Estimated by a model fitted to DFT

Task: estimate the surrogate r2SCAN+rVV10 result for YB4(100) on top of RuAl(111).
Answer: separation work 4.5 J/m²

Q: What does surrogate r2SCAN+rVV10 give for Ba3V2O8(01-12) on top of SiGe(110)?
A: The separation work is 0.89 J/m².

Task: estimate the surrogate r2SCAN+rVV10 result for R-3c Ni3C(11-23) on R-3m CdCl2(0001) (remark: this method failed a lab check: work of separation).
Answer: separation work 0.42 J/m²

Q: What does surrogate r2SCAN+rVV10 give for monoclinic MoO2(10-1) on top of MoP2(010)?
A: The separation work is 1.66 J/m².

Q: What does surrogate r2SCAN+rVV10 give for MoP(0001) on top of MoB2(01-12)?
A: The separation work is 4.71 J/m².

Task: estimate the surrogate r2SCAN+rVV10 result for R-3c Ga2O3(0001) on R-3m RbPrSe2(0001).
Answer: separation work 0.7 J/m²

Task: estimate the surrogate r2SCAN+rVV10 result for Fm-3m Rh(111) on Pnnm InS(010) (remark: this method failed a lab check: work of separation).
Answer: separation work 2.56 J/m²

Q: What does surrogate r2SCAN+rVV10 give for Im-3m Na(110) on Fm-3m Li3Sb(110) (remark: this method failed a lab check: work of separation)?
A: The separation work is 0.59 J/m².

Q: What does surrogate r2SCAN+rVV10 give for Ti2O(0001) on top of CaHBr(001) (remark: this method failed a lab check: work of separation)?
A: The separation work is 0.43 J/m².

Task: estimate the surrogate r2SCAN+rVV10 result for YScO3(110) on top of trigonal GeO2(10-10).
Answer: separation work 2.32 J/m²

Q: What does surrogate r2SCAN+rVV10 give for Pm-3m ScPt3(100) on P63cm GdInO3(10-10) (remark: this method failed a lab check: work of separation)?
A: The separation work is 2.27 J/m².

Task: estimate the surrogate r2SCAN+rVV10 result for BaCu2Se2(101) on top of Sb2Te2Se(0001).
Answer: separation work 0.35 J/m²

Q: What does surrogate r2SCAN+rVV10 give for Y5Si3(10-10) on top of LaCuOSe(100) (remark: this method failed a lab check: work of separation)?
A: The separation work is 1.8 J/m².

Q: What does surrogate r2SCAN+rVV10 give for NdPt2(110) on top of MgPd(110)?
A: The separation work is 2.61 J/m².

Q: What does surrogate r2SCAN+rVV10 give for Pbam PbZrO3(001) on Pnma SrSnO3(010)?
A: The separation work is 2.72 J/m².

Task: estimate the surrogate r2SCAN+rVV10 result for F-43m AlP(100) on P-43m Cu3TaSe4(100).
Answer: separation work 0.96 J/m²

Task: estimate the surrogate r2SCAN+rVV10 result for Zr3Te(100) on top of Ca(110).
Answer: separation work 1.64 J/m²

Task: estimate the surrogate r2SCAN+rVV10 result for Im-3m Li(110) on Fm-3m K2S(110) (remark: this method failed a lab check: work of separation).
Answer: separation work 0.53 J/m²

Task: estimate the surrogate r2SCAN+rVV10 result for Co2MnGa(100) on top of RbGeI3(100) (remark: this method failed a lab check: work of separation).
Answer: separation work 1.57 J/m²

Q: What does surrogate r2SCAN+rVV10 give for P63/mmc NiSb(10-10) on Pm-3m Ti3InN(111)?
A: The separation work is 2.39 J/m².

Q: What does surrogate r2SCAN+rVV10 give for TiSi2(111) (Fddd) on top of RbTmS2(10-14) (remark: this method failed a lab check: work of separation)?
A: The separation work is 0.7 J/m².

Task: estimate the surrogate r2SCAN+rVV10 result for the Al(001)/TiSi(001) interface (remark: this method has passed no lab check, and failed one on pairs that react).
Answer: ideal work of separation (W_sep) 2.21 J/m²

Task: estimate the surrogate r2SCAN+rVV10 result for Ir(111) on top of Nb2AlC(0001).
Answer: separation work 6.32 J/m²

Task: estimate the surrogate r2SCAN+rVV10 result for LiPd(0001) on top of LaSe(100).
Answer: separation work 2.32 J/m²

Q: What does surrogate r2SCAN+rVV10 give for YPt3(111) on top of La4Ti3O12(0001) (remark: this method failed a lab check: work of separation)?
A: The separation work is 2.09 J/m².

Q: What does surrogate r2SCAN+rVV10 give for TiB2(0001) on top of Pt2Si(112)?
A: The separation work is 4.77 J/m².

Q: What does surrogate r2SCAN+rVV10 give for Pm-3m Rb3AuO(110) on F-43m AlAs(100)?
A: The separation work is 0.69 J/m².

Task: estimate the surrogate r2SCAN+rVV10 result for Fm-3m NbC(100) on Fm-3m Co2FeAl(100).
Answer: separation work 3.22 J/m²

Q: What does surrogate r2SCAN+rVV10 give for Ba2Nb5O9(001) on top of PaAs2(001)?
A: The separation work is 1.48 J/m².

Q: What does surrogate r2SCAN+rVV10 give for LiZn(110) on top of MgF2(101) (remark: this method failed a lab check: work of separation)?
A: The separation work is 0.72 J/m².

Task: estimate the surrogate r2SCAN+rVV10 result for PdGe(011) on top of SrMg2Sb2(10-11) (remark: this method failed a lab check: work of separation).
Answer: separation work 1.01 J/m²

Task: estimate the surrogate r2SCAN+rVV10 result for ZrMo2(110) on top of Hf2Te(001).
Answer: separation work 2.55 J/m²